Calculated results with some random noise added

approximate HSE06 gives B on Ga's site next to interstitial H in zinc-blende GaAs (F-43m) a binding energy Eb for B_Ga⁰ + H_i⁺ + e⁻ → (B_Ga–H_i)⁰ (energy released on pairing) of 1.07 eV. approximate HSE06 gives the Ta_Zr–Y_Zr pair in monoclinic zirconia (P21/c, #14) a binding energy Eb for EF = Ev + Eg/2 (energy released on pairing) of 0.45 eV. approximate HSE06 predicts that the P_N–Sc_Ga pair in α-gallium nitride (remark: P_N–Sc_Ga(+6) can rearrange into a lower defect; P_N–Sc_Ga(+6) may not be converged) has a binding energy Eb for P_N⁺ + Sc_Ga⁰ + 5 h⁺ → (P_N–Sc_Ga)⁶⁺ (energy released on pairing) of -0.01 eV. approximate HSE06 predicts that the Si_Sc–Si_Sc pair in cubic scandium oxide has a binding energy Eb for Si_Sc⁻ + Si_Sc⁺ → (Si_Sc–Si_Sc)⁰ (energy released on pairing) of 0.49 eV. approximate HSE06 gives C on Al's site next to a vacancy of O in alpha-Al2O3 (R-3c) (remark: C_Al–v_O(-1) can rearrange into a lower defect; C_Al–v_O can rearrange into a lower defect) a binding energy Eb for C_Al⁻ + V_O⁰ → (C_Al–V_O)⁻ (energy released on pairing) of 2.44 eV. approximate HSE06 predicts that Ge on Si's site next to Mg on Si's site in β-Si3N4 (P63/m) (remark: Ge_Si–Mg_Si(-2) is lower with its parts further apart) has a binding energy Eb for EF = Ev + Eg/2 (energy released on pairing) of -0.39 eV. approximate HSE06 gives the Nb_Hf–N_i pair in monoclinic hafnium oxide (remark: Nb_Hf–N_i can rearrange into a lower defect; N_i can rearrange into a lower defect) a binding energy Eb for Nb_Hf⁺ + N_i⁻ → (Nb_Hf–N_i)⁰ (energy released on pairing) of 0.93 eV. approximate HSE06 predicts that the C_B–C_B pair in h-boron nitride (P63/mmc, #194) has a binding energy Eb for C_B⁰ + C_B⁰ → (C_B–C_B)⁰ (energy released on pairing) of -0.12 eV. approximate HSE06 predicts that the Sn_In–Zn_Ga pair in CuAu-I ordered GaInAs2 (P-4m2, #115) (ordered alloy phase) has a binding energy Eb for neutral defects (energy released on pairing) of 0.75 eV. approximate HSE06 gives Si on Hf's site next to Si on Hf's site in HfZrO4 (Pc) (an ordered alloy) a binding energy Eb for Si_Hf⁰ + Si_Hf⁰ → (Si_Hf–Si_Hf)⁰ (energy released on pairing) of 1.26 eV. approximate HSE06 predicts that the V_Mg–H_i pair in periclase (magnesium oxide) has a binding energy Eb for V_Mg⁰ + H_i⁺ → (V_Mg–H_i)⁺ (energy released on pairing) of 1.72 eV. approximate HSE06 predicts that the Au_Si–O_i pair in diamond cubic silicon (Fd-3m, #227) has a binding energy Eb for neutral defects (energy released on pairing) of 1.07 eV. approximate HSE06 predicts that the C_Si–Sn_Si pair in low quartz (silica) has a binding energy Eb for p-type limit, EF = Ev (energy released on pairing) of 0.65 eV. approximate HSE06 gives the P_Ge–Y_Ge pair in α-quartz germanium dioxide (P3121, #152) (remark: Y_Ge can rearrange into a lower defect) a binding energy Eb for P_Ge⁺ + Y_Ge⁻ → (P_Ge–Y_Ge)⁰ (energy released on pairing) of 1.02 eV. approximate HSE06 gives the W_In–O_i pair in monoclinic IGZO (P2/m, #10) (ordered alloy phase) (remark: the host may rearrange around W_In–O_i(0)) a binding energy Eb for W_In²⁺ + O_i²⁻ → (W_In–O_i)⁰ (energy released on pairing) of 2.73 eV. approximate HSE06 predicts that the Ag_Cd–In_Cd pair in zincblende cadmium telluride has a binding energy Eb for neutral defects (energy released on pairing) of 1.85 eV. approximate HSE06 predicts that the Y_Hf–V_O pair in zircon-type hafnium silicate has a binding energy Eb for Y_Hf⁻ + V_O²⁺ → (Y_Hf–V_O)⁺ (energy released on pairing) of 0.97 eV. approximate HSE06 predicts that the B_C–Be_Si pair in 4H-silicon carbide (P63mc, #186) (remark: B_C–Be_Si can rearrange into a lower defect) has a binding energy Eb for neutral defects (energy released on pairing) of 1.9 eV. approximate HSE06 predicts that the C_O–Cl_O pair in β-gallium oxide (C2/m, #12) has a binding energy Eb for EF = Ev + Eg/2 (energy released on pairing) of -0.73 eV.